Surrogate-model predictions

{"compound": "GaSb", "space_group": "F-43m", "system": "interstitial Ru diffusion, zinc-blende, charge +4", "method": "ML-estimated r2SCAN", "diffusion barrier [eV]": 1.52}
{"compound": "HfO2", "space_group": "P21/c", "system": "Hf-site B with an adjacent Hf vacancy, q = -5, monoclinic", "method": "ML-predicted HSE06", "migration enthalpy [eV]": 2.36}